Compound  Symmetry  Functional  Largest sphere-integrated spin magnetic moment [μB]
NiMn₅  Cm, #8  ML-r2SCAN  3.69